Estimates, from a fitted model

Columns: ML-estimated bandgap [eV]; ML-estimated formation enthalpy [eV/atom]
Cs3Tb2Cl9 is 6.5 -2.57
PtCrSb0.99Re0.01O6 is 1.9 -1.49
YbPrHg2Se5 is 1.3 -1.25
Cd2IN is 2.1 -0.18
Lu0.45Nd0.55VO4 is 3.6 -3.14
Y2Sm2GaSbS9 is 2.1 -1.76
Mn0.6Mg0.4H2Te2O8 is 2.8 -1.39
BaGa4As4S is 1.4 -0.73